Estimates, from a fitted model

ML-estimated average atomic volume [Å³]
DySiAu: 19.79
Pr2Zn5Ge: 20.0
Ni7P2: 10.88
Al8Ru2Se15: 23.6
triclinic K3H2Se2NO7 (P-1, #2): 15.34
V2In5: 20.7
Sr7Cu3: 39.2
H4PtC6Br2N2: 14.76
EuBe2B5O11: 9.60
C8H4F4I2Se: 15.48
NaYPO4H: 12.30
Ag0.5Na0.5SbS2: 23.9
Sr4NaAl2Y8Br3O18: 15.62
BaCe2MnTe5: 32.7
TlNiCl3: 23.6
KY(MoO4)2: 14.64